ML estimates (not simulated directly):

| formula | symmetry | functional | result |
|---|---|---|---|
| BaBi2S4 | Cc | ML-r²SCAN+rVV10 | estimated dE_g/d ln V 2.3 eV |
| Cr9S8 | P1 | ML-r²SCAN | Pugh's ductility index (B/G) 1.7 |